Estimates, from a fitted model

# ML-estimated band gap [eV]; ML-estimated volume per atom [Å³ per atom]
Eu₆Al₂Si₃P₂O₂₀, 3.05 13.4
Cd₀.₁₂Zn₀.₈₈O, 2.90 12.5
KFeAg4O4, 1.54 15.9
SiAlTe3, 1.50 29
Sm₂CoTe₅S₂O₁₃, 2.78 16.6
Cu₂FeSnO₄, 1.60 12.7
Ca₅Y₈Zn₄O₂₁, 4.92 13.0
NdGa₃H₁₂, 5.07 13.7